Near room temperature, the ML-estimated enthalpy of formation of Mn3Ga2Si3O12 is -2.62 eV/atom.